Crystal; Space group; Method; Remark; Highest phonon wavenumber at q = 0 (without LO–TO splitting) [cm⁻¹]
Sr2FeO3; Immm; ML-r2SCAN+U; without LO-TO splitting; 532
NbYSrBaO6; No. 216; ML-PBE0; without LO-TO splitting; 841
GaHf2SbO8; Fdd2; ML-r2SCAN+U; without LO-TO splitting; 799
LuMoO4Cl; P-1; ML-r²SCAN; without LO-TO splitting; 977